Surrogate-model predictions

Nb on Hf's site next to Te on O's site in monoclinic HfO2 [P21/c] was studied in ML-HSE06 (remark: shallow levels aren't counted), where its transition level above valence band (-2/-3) equals 5.57 eV.
The antimony–yttrium complex (Sb_Ca–Y_Ca) in fluorite calcium difluoride was studied in estimated HSE06, where its binding energy (positive if they attract) (Sb_Ca(-3) + Y_Ca(+1) → Sb_Ca–Y_Ca(-2)) equals 1.63 eV.